{"compound": "Zn2BeTe2S", "space_group": "Cmc2_1", "method": "ML-DFT-HSE06", "estimated least direct gap [eV]": 2.9}
{"compound": "Sn2PdCoLa", "space_group": "P2_1/m", "method": "ML-DFT-r2SCAN", "estimated band gap with spin-orbit coupling [eV]": 0.0}
{"compound": "Ti3NiRh2", "space_group": "P4/mmm", "method": "ML-DFT-r2SCAN", "resistivity times mean free path along worst axis [×10⁻¹⁶ Ω m²]": 18}
{"compound": "InSc(PO4)2", "space_group": "I-4m2", "method": "ML-r²SCAN+rVV10", "volume [Å³/atom]": 11}
{"compound": "CoIrAl5", "space_group": "P4/mmm", "method": "ML-DFT-r2SCAN", "lowest plasmon [eV]": 19}
{"compound": "SrBi2Ta2O9", "space_group": "Cmc21", "system": "neutral Sr vacancy, Sr-rich", "method": "ML-DFT-r2SCAN", "unrelaxed formation energy [eV]": 10}
{"compound": "TaTiBaTlO6", "space_group": "R3m", "system": "evaluated at temperature T = 300 K", "method": "ML-DFT-r2SCAN", "frequency below which heat is carried (90%) [cm-1]": 297}
{"compound": "Ba4PdAu3", "space_group": "Pmm2", "method": "ML-DFT-r2SCAN", "interband ε2 (5 eV)": 4.6}
{"compound": "ScMg5", "space_group": "C2/m", "method": "ML-DFT-r2SCAN", "least unscreened plasma energy over polarisations [eV]": 4.4}
{"compound": "TaCuBaSe4", "space_group": "P2_1/m", "method": "ML-DFT-r2SCAN", "r2SCAN gap without the coupling [eV]": 1.6}
{"compound": "MnAg2HfO6", "space_group": "R3", "method": "ML-DFT-r2SCAN", "lead of parallel spins over the best other order [meV per magnetic atom]": 0}
{"compound": "Ge24H20N6O2", "space_group": "P-1", "method": "ML-DFT-r2SCAN", "r2SCAN gap without the coupling [eV]": 1.0}